| Compound | Symmetry | Case | Functional | Remark | Result |
|---|---|---|---|---|---|
| Na3Li2Cu3Lu4O12 | P-62m | - | ML-r²SCAN+U | - | predicted band gap 0.19 eV |
| amorphous silicon aluminum yttrium oxynitride (Si₀.₄₃Al₀.₄Y₀.₁₇O₀.₅₁₃N₀.₈₀₂) | - | - | ML-DFT-r2SCAN | a learned potential made the glass | static dielectric constant 11.0 |
| Ga₃In₃La₆B₄O₂₄(100) surface | P2₁ | - | ML-r²SCAN+rVV10 | - | ionization energy 5.81 eV |
| IrSc/amorphous hafnium oxide | - | - | ML-DFT-r2SCAN | a learned potential made the glass; this method failed a lab check | effective work function 3.62 eV |
| a-Te₀.₆₇Se₀.₂₈Ge₀.₀₅ | - | - | ML-r²SCAN with HSE06's shift | a learned potential made the glass; this method failed a lab check | predicted Tauc gap 0.63 eV |
| rhombohedral NaInSe₂(011̄2)/cubic indium phosphide (110) heterointerface | - | - | ML-r²SCAN+rVV10 with HSE06 band edges | - | valence offset (film less substrate) -0.83 eV |
| monolayer SnO on Sb(0001) | - | - | ML-r²SCAN+rVV10 with HSE06 band edges | this method failed a lab check | electron barrier 1.86 eV |
| aluminum chromate (Al₂Cr₃O₁₂) | Pbcn | - | ML-DFT-HSE06 | - | predicted band gap 3.72 eV |
| CoCuTlF₆ | C2 | - | ML-r²SCAN+U | - | hole mass 12.9 m_e |
| film of amorphous Si₀.₉Y₀.₁O₁.₉₅ on 3C-SiC | - | - | ML-r²SCAN with hybrid band edges | a learned potential made the glass; this method failed a lab check | electron barrier 3.59 eV |
| Pa3Ru2CuIn3 | P-62m | (11-21) surface | ML-DFT-r2SCAN | - | work function 3.84 eV |
| Fm-3m HoN(100) on I-42d CuAlS2(101) | - | - | ML-r²SCAN+rVV10 with HSE06 band edges | 4f levels left out | valence offset (film less substrate) 1.18 eV |
| Y₄Sb₂AsSe | P2/m | neutral point defect V_Se, Se-rich regime | ML-DFT-r2SCAN | - | formation energy 4.89 eV |
| a-SiO₂/a-HfO₂ interface with V–Pm oxide interlayer (cation ratio 75:25) | - | - | ML-DFT-r2SCAN | a learned potential made the glass; this method failed a lab check; the HfO2 is largely crystalline | threshold shift -0.276 V |
| a-Zn₀.₄₁Si₀.₃₆Ga₀.₂₃O₁.₄₈ | - | - | ML-r²SCAN+rVV10 | a learned potential made the glass | density 4.03 g/cm³ |
| AlW₄V | C2/m | - | ML-DFT-r2SCAN | - | plasma frequency 3.59 eV |
| BeBSN | C2/c | - | ML-HSE06 with spin-orbit coupling where it matters, averaged at 300 K, over all directions | - | mean hole mass in HSE06 0.60 mₑ |
| Sr₃TeSe₂ | Pccm | at a temperature of 300 K | ML-r²SCAN+rVV10 | - | isotopically pure lattice thermal conductivity 5.0 W/(m K) |
| PdRh₂Ta | I4/mmm | - | ML-DFT-r2SCAN | - | shear modulus 122 GPa |
| HfTeS₄ in bilayer form | - | - | ML-r²SCAN+rVV10 | this method failed a lab check | work of separation 0.256 J/m² |
| titanium monosulfide/aluminum nitride (101̄0) interface | - | - | ML-r²SCAN with HSE06 band edges | this method failed a lab check | electron barrier 2.43 eV |
| a-Ga₀.₃₇S₀.₂₂Ge₀.₂₁Te₀.₂ | - | - | ML-r²SCAN+rVV10 | a learned potential made the glass | Young's modulus 50.6 GPa |
| MoErBrO₄ | Cmm2 | point defect V_Br, in the growth regime where the defect forms most readily | ML-r²SCAN with HSE06 band edges | further charges may be stable | formation energy with Fermi level in mid gap 0.38 eV |
| a-Si₀.₆₆Sc₀.₃₄O₁.₈₃ | - | - | ML-r²SCAN+rVV10 | a learned potential made the glass | Young's modulus 77 GPa |
| tetragonal praseodymium oxychloride (001)/hexagonal cadmium sulfide (101̄0) heterointerface | - | - | ML-r²SCAN+rVV10 with HSE06 band edges | 4f levels left out | valence offset (film less substrate) -1.38 eV |
| TaMoN on Si(111) | - | - | ML-r²SCAN with HSE06 band edges | this method failed a lab check | electron barrier 0.51 eV |
| Ga₃InCs₄Te₂O₆ | P2₁/c | - | ML-r²SCAN and r²SCAN+rVV10 | - | electronic permittivity 3.72 |
| Pt(111) on TiAl-ended Ti3AlN(001) (antiperovskite structure) | - | - | ML-r²SCAN+rVV10 | this method failed a lab check | work of separation 5.18 J/m² |
| Sn₅In₂Ca₄ | P2/m | - | ML-DFT-r2SCAN | - | plasma frequency 4.25 eV |
| a-Ti₀.₆₁Y₀.₃₁Si₀.₀₈O₁.₈₅ | - | - | ML-r²SCAN+rVV10 | a learned potential made the glass | formation energy -3.49 eV/atom |
| a-Si₀.₇₆Mg₀.₂Y₀.₀₄Ox | - | - | ML-DFT-r2SCAN | a learned potential made the glass | predicted gap with tail states 4.56 eV |
| crystalline Mo3Ta on amorphous Al2O3 | - | - | ML-DFT-r2SCAN | a learned potential made the glass; this method failed a lab check | effective work function 4.19 eV |